The (311) surface plane of Lu₂BaO₄ (#227) (from the bulk band edges) was studied in ML-r2SCAN, where its ionization energy equals 4.14 eV.
Within ML-HSE06 + SOC, the InAs–AlAs₁₋ₓSbₓ (x = 0.3125) heterointerface on a (001) AlAs₀.₂₅Sb₀.₇₅ substrate (remark: this method failed a lab check) is found to have a hole barrier from the first layer into the second of 0.05 eV.
Ti₂Be₂SrO₇ (#8) was studied in ML-r2SCAN, where its static dielectric constant equals 24.3.
Within ML-r²SCAN+rVV10 with HSE06 band edges, a barium monovacancy (V_Ba) in In₂CaBa₂As₄ (#12) (in the growth limit that most favours this defect) (remark: further charges may be stable) is found to have a formation energy with Fermi level in mid gap of 1.23 eV.
monolayer GaSe on Pd(110) was studied in ML-r²SCAN+rVV10 with HSE06 band edges (remark: this method failed a lab check), where its electron barrier equals 1.19 eV.
Ba2CaRh (P2/m) was studied in ML-r2SCAN, where its plasma frequency equals 2.16 eV.
Within ML-HSE06 + SOC, GaAs0.875P0.125/In0.625Ga0.375As0.5P0.5 on GaAs(001) (remark: this method failed a lab check) is found to have a hole barrier from the first layer into the second of 0.02 eV.
NiVYLa₃ (#164) was studied in ML-r2SCAN, where its estimated band gap equals 0.00 eV.